README: all listed values are machine-learned estimates of what the stated method would give and should not be cited as calculations or measurements. Some random noise has been added.

If you need the interfacial segregation energy (energy at the preferred interface site, taking the semiconductor interior as zero) for an interstitial W atom at an interface site in the Ni3Sb/Si(111) stack (remark: an idealized interface), ML-estimated r2SCAN gives -2.5 eV.
Result for a substitutional P atom sitting between the HfGe film and the Si(110) surface (remark: an idealized interface), ML-estimated r2SCAN level, minimum segregation energy (interface minus semiconductor interior, at the most favourable site): about -1.3 eV.
For reference, the ML-estimated r2SCAN interfacial segregation energy for the Nb_i defect in the interfacial region of NbSi2/Ge(110) (remark: an idealized interface) is -3.5 eV.
The ML-estimated r2SCAN value of the best-site segregation energy (interface minus semiconductor interior) for the Mo interstitial at the plane of contact between YZn3 and Si(110) (remark: an idealized interface) is -1.6 eV.
ML-estimated r2SCAN | an interstitial O atom at the YGa6 (relaxed from COD 1523759)/Si(111) interface (remark: an idealized interface) | segregation energy (dopant energy at the best interface site minus that inside the semiconductor) | about -0.73 eV
With exchange and correlation described by ML-estimated r2SCAN, the interface segregation energy for the Te-on-Si substitution at the plane of contact between ZrOs and Si(001) (remark: an idealized interface) is -2.0 eV.
In the ML-estimated r2SCAN description of one Fe atom in an interstitial position at the plane of contact between Cr3Si and SiGe(001) (remark: an idealized interface), the segregation energy per dopant atom is -2.7 eV.
For EuSi2 (ThSi2 type) on Si(110) with S substituting for Si at the interface (remark: an idealized interface), ML-estimated r2SCAN gives the segregation energy per atom (most stable interface position minus a position inside the semiconductor) as -4.1 eV.
